Machine-learning estimates, not calculations

ML-estimated r2SCAN+rVV10 gives Tc(0001) [P6₃/mmc] on a CdCl₂(0001) [R3̄m] substrate (remark: this method failed a lab check: work of separation) an interfacial work of separation of 0.56 J m⁻².
ML-estimated r2SCAN+rVV10 gives TiAl(110) [P4/mmm] on a Cs₂S₃(110) [Cmc2₁] substrate (remark: this method failed a lab check: work of separation) an interfacial work of separation of 0.93 J m⁻².
ML-estimated r2SCAN+rVV10 gives NbB(010) [Cmcm] on a Ca₂GeO₄(100) [Pnma] substrate (remark: this method failed a lab check: work of separation) an interfacial work of separation of 1.32 J m⁻².
ML-estimated r2SCAN+rVV10 predicts that Ti₃Se₄(101̄0) [P6₃/m] on a TmIn₃(100) [Pm3̄m] substrate has an interfacial work of separation of 1.42 J m⁻².
ML-estimated r2SCAN+rVV10 predicts that YSi(010) [Cmcm] on a Te₂O₅(001) [P2₁] substrate (remark: this method failed a lab check: work of separation) has an interfacial work of separation of 2.65 J m⁻².
ML-estimated r2SCAN+rVV10 gives Cr₅B₃(001) [I4/mcm] on a CaZnF₄(001) [I4₁/a] substrate (remark: this method failed a lab check: work of separation) an interfacial work of separation of 1.73 J m⁻².
ML-estimated r2SCAN+rVV10 predicts that Ga₂AsP(100) [P4̄m2] [zincblende (110)] on a SrH₂(100) [Pnma] substrate has an interfacial work of separation of 1.15 J m⁻².
ML-estimated r2SCAN+rVV10 gives Sn(101) [I4₁/amd] on a HfB₂(112̄0) [P6/mmm] substrate an interfacial work of separation of 2.5 J m⁻².
ML-estimated r2SCAN+rVV10 predicts that BaAg₂(011) [Imma] on a Rh₂P(110) [Fm3̄m] substrate has an interfacial work of separation of 1.85 J m⁻².
ML-estimated r2SCAN+rVV10 gives HfSi₂(010) [Cmcm] on a Cr₂O₃(011̄2) [R3̄c] substrate (remark: this method failed a lab check: work of separation) an interfacial work of separation of 2.96 J m⁻².
ML-estimated r2SCAN+rVV10 gives Ni₃Si(110) [Pm3̄m] on a LaRh(010) [Cmcm] substrate an interfacial work of separation of 2.93 J m⁻².
ML-estimated r2SCAN+rVV10 predicts that BiAlO₃(112̄0) [R3c] on a ZnPtF₆(011̄2) [R3̄] substrate has an interfacial work of separation of 1.51 J m⁻².
ML-estimated r2SCAN+rVV10 predicts that SrSnO₃(010) [Pnma] on a PbTiO₃(110) [Pm3̄m] substrate has an interfacial work of separation of 1.57 J m⁻².
ML-estimated r2SCAN+rVV10 predicts that Cmc21 BaZnF4(010) on Immm CsS(101) has an interfacial work of separation of 0.35 J m⁻².
ML-estimated r2SCAN+rVV10 gives In(001) [I4/mmm] on a ScSe(100) [Fm3̄m] substrate an interfacial work of separation of 0.9 J m⁻².
ML-estimated r2SCAN+rVV10 gives Rh(001) on top of Li₂CO₃(001) (remark: this method failed a lab check: a work of adhesion's change between two substrates) an interfacial work of separation of 0.69 J m⁻².
ML-estimated r2SCAN+rVV10 gives LuIr₂(110) [Fd3̄m] on a Cs(110) [Im3̄m] substrate an interfacial work of separation of 1.17 J m⁻².
ML-estimated r2SCAN+rVV10 predicts that SrPd₂(100) [Fd3̄m] on a Cu(110) [Fm3̄m] substrate has an interfacial work of separation of 2.41 J m⁻².
ML-estimated r2SCAN+rVV10 predicts that P-3m1 Ag2BaS2(0001) on R-3 NiTiO3(0001) has an interfacial work of separation of 1.16 J m⁻².
ML-estimated r2SCAN+rVV10 predicts that HfN(100) [Fm3̄m] on a K(100) [Im3̄m] substrate has an interfacial work of separation of 0.4 J m⁻².
ML-estimated r2SCAN+rVV10 predicts that I4/mmm Ca4P2O(101) on C2/c ZnSiO3(100) has an interfacial work of separation of 1.88 J m⁻².
ML-estimated r2SCAN+rVV10 predicts that RbN₃(100) [I4/mcm] on a BaSe₃(100) [P4̄2₁m] substrate has an interfacial work of separation of 0.28 J m⁻².
ML-estimated r2SCAN+rVV10 predicts that P63/mmc Ti2GaC(0001) on Cmcm BaPd(010) has an interfacial work of separation of 2.05 J m⁻².
ML-estimated r2SCAN+rVV10 gives TaB₂(0001) [P6/mmm] on a Nb₂GaC(0001) [P6₃/mmc] substrate an interfacial work of separation of 6.77 J m⁻².
ML-estimated r2SCAN+rVV10 gives TiTe₂(0001) [P3̄m1] on a KCuO₂(010) [Cmcm] substrate (remark: this method failed a lab check: work of separation) an interfacial work of separation of 0.22 J m⁻².
ML-estimated r2SCAN+rVV10 predicts that TmAu(111) [Pm3̄m] on a Nb(100) [Im3̄m] substrate has an interfacial work of separation of 2.94 J m⁻².
ML-estimated r2SCAN+rVV10 gives P42/mbc SeO2(100) on Pnma LaBO3(100) an interfacial work of separation of 0.92 J m⁻².
ML-estimated r2SCAN+rVV10 predicts that Mo(100) [Im3̄m] on a MnTe(0001) [P6₃/mmc] substrate (remark: this method failed a lab check: work of separation) has an interfacial work of separation of 2.08 J m⁻².
ML-estimated r2SCAN+rVV10 gives CdSiAs₂(101) [I4̄2d] on a LiI(110) [Fm3̄m] substrate an interfacial work of separation of 0.37 J m⁻².
ML-estimated r2SCAN+rVV10 predicts that Rh(100) [Fm3̄m] on a RbLuS₂(101̄1) [R3̄m] substrate (remark: this method failed a lab check: work of separation) has an interfacial work of separation of 1.48 J m⁻².
ML-estimated r2SCAN+rVV10 gives W(110) [Pm3̄n] on a Cd(0001) [P6₃/mmc] substrate an interfacial work of separation of 2.75 J m⁻².
ML-estimated r2SCAN+rVV10 gives W₅Si₃(101) [I4/mcm] on a DyH₂(110) [Fm3̄m] substrate an interfacial work of separation of 2.74 J m⁻².